A machine-learned model estimated all of the following values to approximate the stated functional; they are not calculations or measurements. Some random noise has been added.

Q: What is the estimated HSE06 pairing energy (positive = bound) for neutral pair from neutral constituents for the Nb_i-Ta_i associate in silicon (Si)? A: about 1.3 eV.
In the estimated HSE06 description of the (H_O + Cu_Sn) complex in rutile SnO2, the E_bind (positive = bound) for neutral defects is about 1.5 eV.
System: the Ti_{Si}-Se_{Si} complex in elemental silicon; functional: estimated HSE06; binding energy E_b (positive means attraction) for neutral defects: about 1.73 eV.
For the association energy (energy cost of separating the pair) for neutral defects for the carbon–carbon complex (CSe–CSe) in 2H-WSe₂ (P6₃/mmc, #194), the estimated HSE06 value is 0.85 eV.
For the vanadium interstitial at the interface between Rh2Ge and SiGe(001) (remark: an idealized interface), the estimated r²SCAN bulk-to-interface segregation energy is -2.0 eV.
